Surrogate-model predictions

Calculations on InF3(10-14) with a Mo2N(101) overlayer with ML-predicted r²SCAN+rVV10 (remark: this method failed a lab check: work of separation) yield a work of separation (WoS) of 2.4 J/m².